Surrogate-model predictions

Formula & Theory & Work of separation [J/m²] \\
\hline
FeAl3Si2(001) covered by YSb(100) & surrogate r2SCAN+rVV10 & 1.65 \\